Surrogate-model predictions

rutile SnO2 (P42/mnm), (Sc_Sn + Ga_Sn) complex; estimated HSE06 hybrid DFT; Eb ((Ga_Sn-Sc_Sn)¹⁻ from Ga_Sn¹⁻ + Sc_Sn⁰, > 0 is attractive): 0.43 eV
w-AlN, (O_i + Hf_Al) complex; ML-HSE06 hybrid DFT; Eb ((Hf_Al-O_i)¹⁻ from Hf_Al¹⁺ + O_i²⁻, > 0 is attractive): 1.99 eV
zinc-blende ZnSe (F-43m), Re on Zn's site next to Sc on Zn's site; ML-estimated HSE06 hybrid DFT; Eb ((Re_Zn-Sc_Zn)¹⁺ from Re_Zn⁰ + Sc_Zn¹⁺, > 0 is attractive): 0.17 eV
alpha-quartz SiO2 (P3221), (Se_O + B_Si) complex; surrogate HSE06 hybrid DFT; Eb ((B_Si-Se_O)⁰ from B_Si⁰ + Se_O⁰, > 0 is attractive): 2.38 eV
HfSiO4 (I41/amd), In on Si's site next to Ta on Si's site; estimated HSE06 hybrid DFT; Eb ((In_Si-Ta_Si)¹⁺ from In_Si⁰ + Ta_Si¹⁺, > 0 is attractive): 0.15 eV
monoclinic InGaZnO4 (P2/m), (Si_In + Al_Zn) complex, an ordered alloy; ML-predicted HSE06 hybrid DFT; Eb (neutral defects, > 0 is attractive): -0.19 eV
3C-GaP, (Cl_P + C_P) complex; ML-estimated HSE06 hybrid DFT; Eb (EF at midgap, > 0 is attractive): 0.74 eV
zinc-blende AlAs (F-43m), Mg on Al's site next to a vacancy of Al; ML-predicted HSE06 hybrid DFT; Eb ((Mg_Al-Va_Al)³⁻ from Mg_Al¹⁻ + Va_Al²⁻, > 0 is attractive): -0.4 eV
4H-SiC, (Sn_Si + Pd_Si) complex; ML-predicted HSE06 hybrid DFT; Eb ((Pd_Si-Sn_Si)¹⁻ from Pd_Si¹⁻ + Sn_Si⁰, > 0 is attractive): -0.03 eV
beta-Ga2O3, (Br_O + Ag_Ga) complex; ML-predicted HSE06 hybrid DFT; Eb (neutral defects, > 0 is attractive): 3.73 eV
α-quartz GeO2, (Sc_Ge + Sc_Ge) complex; surrogate HSE06 hybrid DFT; Eb ((Sc_Ge-Sc_Ge)¹⁺ from Sc_Ge⁰ + Sc_Ge¹⁺, > 0 is attractive): 1.7 eV
wurtzite GaN (P63mc), Ta on Ga's site next to interstitial K; ML-predicted HSE06 hybrid DFT; Eb ((Ta_Ga-K_i)²⁺ from Ta_Ga¹⁺ + K_i¹⁺, > 0 is attractive): -0.27 eV
wurtzite ZnO (P63mc), (Va_Zn + Zr_Zn) complex; ML-estimated HSE06 hybrid DFT; Eb (EF at midgap, > 0 is attractive): 2.24 eV
diamond cubic Si (Fd-3m), Zn on Si's site next to interstitial vanadium (V, which isn't a vacancy); ML-HSE06 hybrid DFT; Eb ((Zn_Si-vanadium_i)⁰ from Zn_Si¹⁻ + vanadium_i¹⁺, > 0 is attractive): 1.96 eV
zinc-blende GaAs (F-43m), (K_i + Si_Ga) complex; ML-predicted HSE06 hybrid DFT; Eb (neutral defects, > 0 is attractive): -0.09 eV
bixbyite In2O3 (Ia-3), (Mn_i + C_O) complex; estimated HSE06 hybrid DFT; Eb (neutral defects, > 0 is attractive): 1.38 eV
corundum (Al2O3), (K_Al + Fe_Al) complex; surrogate HSE06 hybrid DFT; Eb (EF at the CBM, > 0 is attractive): -1.17 eV
zinc-blende Si0.5Ge0.5, (Pd_Ge + As_Si) complex, an ordered alloy; surrogate HSE06 hybrid DFT; Eb (EF at the CBM, > 0 is attractive): 1.06 eV
monoclinic ZrO2 (P21/c), Al on Zr's site next to interstitial Cu; ML-estimated HSE06 hybrid DFT; Eb ((Al_Zr-Cu_i)²⁺ from Al_Zr⁰ + Cu_i²⁺, > 0 is attractive): 1.25 eV
monoclinic HfO2 (P21/c), W on Hf's site next to interstitial K; ML-HSE06 hybrid DFT; Eb (neutral defects, > 0 is attractive): 1.23 eV
CuAu-I ordered In0.5Ga0.5As, (Va_In + Y_Ga) complex, an ordered alloy; ML-HSE06 hybrid DFT; Eb ((Y_Ga-Va_In)⁰ from Y_Ga⁰ + Va_In⁰, > 0 is attractive): 0.52 eV
tetragonal SrTiO3 (I4/mcm), (Si_Sr + Sc_Ti) complex; ML-predicted HSE06 hybrid DFT; Eb ((Sc_Ti-Si_Sr)¹⁺ from Sc_Ti¹⁻ + Si_Sr²⁺, > 0 is attractive): 0.15 eV
diamond-cubic Ge (Fd-3m), (Se_Ge + B_Ge) complex; ML-predicted HSE06 hybrid DFT; Eb ((B_Ge-Se_Ge)¹⁺ from B_Ge¹⁻ + Se_Ge²⁺, > 0 is attractive): 0.41 eV
hexagonal BN, (Si_B + Ba_B) complex; surrogate HSE06 hybrid DFT; Eb ((Ba_B-Si_B)¹⁻ from Ba_B¹⁻ + Si_B⁰, > 0 is attractive): 0.83 eV